Values estimated by a neural network for known or invented materials

formula; functional; remark; unrelaxed work of separation [J/m²]
a-ZrO2 with a Cu overlayer, with 2 O/nm² at the interface; ML-r²SCAN; a learned potential made the glass; 2.07
Mo3V on amorphous HfO2 with 7 O/nm² between them; ML-r²SCAN; a learned potential made the glass; 2.95
a-ZrO2 with a Sc3Ir overlayer, with 2 O/nm² at the interface; ML-r²SCAN; a learned potential made the glass; 4.43
a-ZrO2 with an AlOs overlayer; ML-r²SCAN; a learned potential made the glass; 2.73
a-Al2O3 with a Ca3Y overlayer, with 7 O/nm² at the interface; ML-r²SCAN; a learned potential made the glass; 2.54
a-SiO2 with an Ag3W overlayer; ML-r²SCAN; a learned potential made the glass; 0.21
a-ZrO2 with a largely disordered LuY overlayer; ML-r²SCAN; a learned potential made the glass; 5.31
crystalline W3ZrC4 on amorphous HfO2; ML-r²SCAN; a learned potential made the glass; 1.83
a-Al2O3 with a Cr3Zn overlayer; ML-r²SCAN; a learned potential made the glass; 1.33
a-ZrO2 with a Lu3Pd overlayer; ML-r²SCAN; a learned potential made the glass; 4.58
crystalline MoZr on amorphous HfO2 with 7 O/nm² between them; ML-r²SCAN; a learned potential made the glass; 3.35
a-ZrO2 with a crystalline HfTaC2 overlayer; ML-r²SCAN; a learned potential made the glass; 2.17
crystalline WN on amorphous HfSiO4; ML-r²SCAN; a learned potential made the glass; 1.38
crystalline CuNi on amorphous HfO2 with 2 O/nm² between them; ML-r²SCAN; a learned potential made the glass; 1.87
a-ZrO2 with a FeNi overlayer; ML-r²SCAN; a learned potential made the glass; 1.96
largely disordered Ta3Mo on amorphous ZrO2 with 4.5 O/nm² between them; ML-r²SCAN; a learned potential made the glass; 3.46
a-ZrO2 with a crystalline MoNbN2 overlayer; ML-r²SCAN; a learned potential made the glass; 2.32
crystalline Zr3AlN4 on amorphous HfSiO4; ML-r²SCAN; a learned potential made the glass; 1.54
a-Al2O3 with a Sc3Ti overlayer, with 2 O/nm² at the interface; ML-r²SCAN; a learned potential made the glass; 4.12
a-Al2O3 with a HfPd overlayer, with 4.5 O/nm² at the interface; ML-r²SCAN; a learned potential made the glass; 3.38
crystalline Zr3WN4 on amorphous Al2O3; ML-r²SCAN; a learned potential made the glass; 1.18
a-ZrO2 with a CrTa overlayer; ML-r²SCAN; a learned potential made the glass; 3.51
a-HfSiO4 with an AuSi3 overlayer; ML-r²SCAN; a learned potential made the glass; 1.15
a-HfO2 with a largely disordered V3Zr overlayer; ML-r²SCAN; a learned potential made the glass; 4.06